Surrogate-model predictions

{"formula": "Cr(100)/B6P(10-11)", "xc": "ML-r2SCAN+rVV10", "remark": "this method failed a lab check: work of separation", "work of separation W_sep [J m-2]": 4.1}
{"formula": "Ta2Si(112)/Pd13Te3(111)", "xc": "ML-r2SCAN+rVV10", "work of separation W_sep [J m-2]": 4.8}